At the ML-r2SCAN level, NdY6Zr7S24 [C2/c] shows a v_t of 2.61 km s⁻¹.